A fitted model's guesses for real and hypothetical materials (not first-principles results).

rubidium sodium bismuth fluoride (Rb2NaBiF6) [No. 225]; ML-r2SCAN meta-GGA; highest Γ-point LO phonon wavenumber: 449 1/cm
Bi$_{2}$CuCoO$_{6}$ [P$\bar{1}$, triclinic]; ML-r2SCAN+U; T$_{MFA}$: 129 K